amorphous Zn-Zr-O (cation ratio Zn:Zr = 56:44) by ML-r2SCAN+rVV10 (remark: a learned potential made the glass) -> Young's modulus 113 GPa
amorphous Zr71Bi17Fe12 oxide by ML-r2SCAN+rVV10 (remark: a learned potential made the glass) -> Young's modulus 113 GPa
cobalt-titanium-gallium-boron glass (62 at.% Co, 9 at.% Ti, 8 at.% Ga and 21 at.% B) by ML-r²SCAN (remark: a learned potential made the glass; the modulus is about 15% above a fully relaxed glass's) -> Young's modulus 174 GPa
amorphous (Ti0.67Hf0.33)O2 by ML-r2SCAN+rVV10 (remark: a learned potential made the glass) -> Young's modulus 132 GPa
amorphous Si-B-P-Al-O (cation ratio Si:B:P:Al = 44:27:18:11) by ML-r2SCAN+rVV10 (remark: a learned potential made the glass) -> Young's modulus 52.2 GPa
amorphous Ge-Na-P-Al-O (cation ratio Ge:Na:P:Al = 63:16:14:7) by ML-r2SCAN+rVV10 (remark: a learned potential made the glass) -> Young's modulus 51.0 GPa
amorphous Si79Se15Ca6 oxide by ML-r2SCAN+rVV10 (remark: a learned potential made the glass) -> Young's modulus 58 GPa
amorphous Ag74Ge26 oxide by ML-r2SCAN+rVV10 (remark: a learned potential made the glass) -> Young's modulus 58 GPa
amorphous Ni81N19 at 2.170 g/cm³ by ML-r2SCAN+rVV10 (remark: a learned potential made the glass) -> Young's modulus 136 GPa
amorphous La25.8Zr9.6Sc8.3O28.1N28.1 by ML-r2SCAN+rVV10 (remark: a learned potential made the glass) -> Young's modulus 87 GPa
amorphous silver-tellurium (28 at.% Ag and 72 at.% Te) by ML-r2SCAN+rVV10 (remark: a learned potential made the glass) -> Young's modulus 31.1 GPa
amorphous In-Sn-Si-O (cation ratio In:Sn:Si = 75:17:8) by ML-r2SCAN+rVV10 (remark: a learned potential made the glass) -> Young's modulus 107 GPa